Estimates for ideal, clean interfaces

tetragonal WB(112) with a cubic LaTe(100) overlayer was studied in ML-predicted r2SCAN+rVV10, where its work per unit area to separate the interface into two free surfaces equals 2.05 J/m^2.
Within ML-predicted r2SCAN+rVV10, rhombohedral KBrO3(11-20) with an orthorhombic Ru5Si3(100) overlayer (remark: this method failed a lab check: work of separation) is found to have a work per unit area to separate the interface into two free surfaces of 3.62 J/m^2.
cubic ZrC(100) with an ε-Ni3N(0001) overlayer was studied in ML-predicted r2SCAN+rVV10, where its work per unit area to separate the interface into two free surfaces equals 3.39 J/m^2.
cubic CdS(111)A with a rhombohedral MoS2(0001) overlayer was studied in ML-predicted r2SCAN+rVV10, where its work per unit area to separate the interface into two free surfaces equals 0.34 J/m^2.